R-3 BaSnF6(11-20) on I41/a SrAu2O4(112) / ML-r2SCAN+rVV10 with HSE06 band edges / valence band discontinuity ΔE$_{v}$ (positive if higher in BaSnF$_{6}$): -4.10 eV
orthorhombic Bi$_{2}$MoO$_{6}$(100)/zinc-blende BN(100) junction / ML-r2SCAN+rVV10 with HSE06 band edges / valence band discontinuity ΔE$_{v}$ (positive if higher in Bi$_{2}$MoO$_{6}$): -1.22 eV
F-43m TaRuSb(110) on C2/m AlNbO4(001) / ML-r2SCAN+rVV10 with HSE06 band edges / valence band discontinuity ΔE$_{v}$ (positive if higher in TaRuSb): 4.00 eV
rhombohedral MoS$_{2}$(0001)/rhombohedral RbIO$_{3}$(11$\bar{2}$0) junction / ML-r2SCAN+rVV10 with HSE06 band edges / valence band discontinuity ΔE$_{v}$ (positive if higher in MoS$_{2}$): 0.97 eV
cubic SiGe(110)/orthorhombic Sr$_{2}$PdO$_{3}$(001) junction / ML-r2SCAN+rVV10 with HSE06 band edges / valence band discontinuity ΔE$_{v}$ (positive if higher in SiGe): 0.95 eV
tetragonal Th$_{2}$N$_{2}$Te(101)/rhombohedral Ba$_{2}$NF(01$\bar{1}$2) junction, coincidence cell 2 / ML-r2SCAN+rVV10 with HSE06 band edges / valence band discontinuity ΔE$_{v}$ (positive if higher in Th$_{2}$N$_{2}$Te): 0.06 eV
cubic FeS$_{2}$(100)/cubic GaN(110) junction, coincidence cell 2 / ML-r2SCAN+rVV10 with HSE06 band edges / valence band discontinuity ΔE$_{v}$ (positive if higher in FeS$_{2}$): 0.20 eV
ε-GaSe(0001)/orthorhombic GdScO$_{3}$(110) junction / ML-r2SCAN+rVV10 with HSE06 band edges (remark: 4f levels left out) / valence band discontinuity ΔE$_{v}$ (positive if higher in GaSe): 0.64 eV